Surrogate-model predictions

compound, space group, system, theory, remark, result
4H-SiC, -, O_{i}-Zn_{Si} associate, estimated HSE06 hybrid DFT, shallow levels aren't counted, transition level below conduction band (0/-1) 2.39 eV
beta-Si3N4, -, K_{i}-C_{N} associate, ML-HSE06 hybrid DFT, shallow levels aren't counted, transition level below conduction band (0/-2) 0.39 eV
monoclinic HfO2, -, Si_{Hf}-P_{Hf} associate, ML-HSE06 hybrid DFT, shallow levels aren't counted, transition level below conduction band (-2/-3) 0.68 eV
quartz (SiO2), P3_221, Cu_{i}-F_{O} associate, ML-HSE06 hybrid DFT, shallow levels aren't counted, transition level below conduction band (0/-2) 0.66 eV
monoclinic ordered Hf0.5Zr0.5O2, Pc, "Na_{Zr}-N_{O} associate, modeled as an ordered alloy", estimated HSE06 hybrid DFT, shallow levels aren't counted, transition level below conduction band (+4/+2) 4.35 eV